Surrogate-model predictions

Compound, Method, Remark, Work of separation [J/m²]
I4/mmm La2BiO2(103) on Pm-3m PrMg(110), ML-estimated r2SCAN+rVV10, -, 1.43
film of R-3m Pt2Te3(0001) on I4/mcm ditungsten boride (211), ML-estimated r2SCAN+rVV10, -, 1.75
tungsten monoboride (110) (α-MoB structure)/hafnium(0001) interface, ML-estimated r2SCAN+rVV10, "this method has passed no lab check, and failed one on pairs that react", 4.81
film of P4/mmm MnPd(001) on Fm-3m hafnium nitride (100), ML-estimated r2SCAN+rVV10, -, 2.73
Pna21 ZnCl2(010) on I41/amd LuPO4(110), ML-estimated r2SCAN+rVV10, -, 0.58
P42/mnm IrO2(100) on P-4m2 CdZnTe2(112) [zincblende (110)], ML-estimated r2SCAN+rVV10, this method failed a lab check: work of separation, 1.3
film of Pnma platinum silicide (100) on I4/mcm ditantalum boride (101), ML-estimated r2SCAN+rVV10, -, 4.96
film of P4/mmm Ba2Nb5O9(001) on Pmmn Cu3Sn(001), ML-estimated r2SCAN+rVV10, -, 1.26
alumina(11−20) (corundum structure)/CuAu(101) interface, ML-estimated r2SCAN+rVV10, this method failed a lab check: a work of adhesion's change between two substrates, 1.23
F-43m ZnS(110) on P42/mnm MgF2(100), ML-estimated r2SCAN+rVV10, -, 0.29
Cmcm NbB(111) on Fm-3m Cu(111), ML-estimated r2SCAN+rVV10, -, 3.61
film of Fd-3m LaMg2(110) on P-62m tantalum nitride (11-20), ML-estimated r2SCAN+rVV10, -, 3.01
film of Immm Ti3B4(001) on Pa-3 MgSe2(110), ML-estimated r2SCAN+rVV10, this method failed a lab check: work of separation, 2.71
film of R-3m diyttrium carbide (10-14) on I4/mmm Gd2BiO2(103), ML-estimated r2SCAN+rVV10, -, 1.89
Fm-3m Co2FeAl(110) on R-3m Y2C(10-14), ML-estimated r2SCAN+rVV10, -, 2.43
film of P63/mmc beryllium(10-10) on Cmmm Ta5B6(010), ML-estimated r2SCAN+rVV10, -, 4.59